A fitted model's guesses for materials that may not exist (not calculations)

[an ML model of the study of adsorption in HSE06+D4 (starting from r²SCAN+rVV10's structures)] Cd2MgTe3 (Cc), (010) surface: O adsorption energy (HSE06+D4) = 1.36 eV